Predictions of a model fitted to DFT for real and hypothetical materials (not calculations)

We ran ML-DFT-r2SCAN on amorphous Se86Sb10Te4 (remark: a learned potential made the glass) and found that its total dielectric constant (electronic + ionic) is 13.
When amorphous Se96Sb4 is calculated with ML-DFT-r2SCAN (remark: a learned potential made the glass), the total dielectric constant (electronic + ionic) is 9.
When amorphous Sr37B32Sn31 oxide is calculated with ML-DFT-r2SCAN (remark: a learned potential made the glass), the total dielectric constant (electronic + ionic) is 11.
When amorphous Hf43Co42Ta15 oxide is calculated with ML-DFT-r2SCAN (remark: a learned potential made the glass), the total dielectric constant (electronic + ionic) is 18.
When amorphous In2O3-WO3-HfO2 (15.4 mol% WO3 and 13.7 mol% HfO2, balance In2O3) is calculated with ML-DFT-r2SCAN (remark: a learned potential made the glass), the total dielectric constant (electronic + ionic) is 18.
We ran ML-DFT-r2SCAN on amorphous ZnO-ZrO2-Ga2O3 (34.4 mol% ZrO2 and 4.2 mol% Ga2O3, balance ZnO) (remark: a learned potential made the glass) and found that its total dielectric constant (electronic + ionic) is 17.
We ran ML-DFT-r2SCAN on amorphous Ag34Te47Se19 (remark: a learned potential made the glass) and found that its total dielectric constant (electronic + ionic) is 31.
When amorphous Se91Te9 is calculated with ML-DFT-r2SCAN (remark: a learned potential made the glass), the total dielectric constant (electronic + ionic) is 10.
When amorphous W66La15Na12B7 oxide is calculated with ML-DFT-r2SCAN (remark: a learned potential made the glass), the total dielectric constant (electronic + ionic) is 10.
When amorphous HfO2-TeO2-SiO2-TiO2 (24 mol% TeO2, 12 mol% SiO2 and 9 mol% TiO2, balance HfO2) is calculated with ML-DFT-r2SCAN (remark: a learned potential made the glass), the total dielectric constant (electronic + ionic) is 16.
When amorphous Hf57W22Sn13Y8 oxide is calculated with ML-DFT-r2SCAN (remark: a learned potential made the glass), the total dielectric constant (electronic + ionic) is 16.
We ran ML-DFT-r2SCAN on amorphous Si0.85Y0.15O0.77N0.77 (remark: a learned potential made the glass) and found that its total dielectric constant (electronic + ionic) is 8.